Surrogate-model predictions

Crystal; Theory; Remark; Ideal work of separation [J m-2]
P6/mmm NbB₂ (101̄1) on a P6̄2m TaN (112̄0) substrate; ML-predicted r²SCAN+rVV10; -; 2.33
Pm3̄m ScPd₃ (100) on a Fm3̄m BaS (100) substrate; ML-predicted r²SCAN+rVV10; this method failed a lab check: work of separation; 1.16
Fm3̄m Ni (100) on a Pm3̄m TiTc (100) substrate; ML-predicted r²SCAN+rVV10; -; 4.61
I4₁/amd Sn (100) on a Fm3̄m Rb₂Se (111) substrate; ML-predicted r²SCAN+rVV10; this method failed a lab check: work of separation; 0.25